Estimates from a network trained on simulations for possibly hypothetical materials:

Formula & Space group & Method & Remark & Result \\
\hline
SrLaAlO4 & I4mm & ML-r2SCAN & - & high-frequency dielectric constant ε$_∞$ 4.0 \\
Y$_3$TaO$_7$(010)/Ga$_2$AsP(112) [zincblende (110)] interface & - & ML-r2SCAN+rVV10 & this method failed a lab check & ideal work of separation (W$_{sep}$) 0.9 J/m2 \\
amorphous Sc92Y8 oxide & - & ML-r2SCAN+rVV10 & a learned potential made the glass & formation energy E$_f$ -3.8 eV per atom \\
monolayer PtS2 on Rh(100) & - & ML-r2SCAN+rVV10 with HSE06 band edges & this method failed a lab check & Φ$_{Bn}$ 1.3 eV \\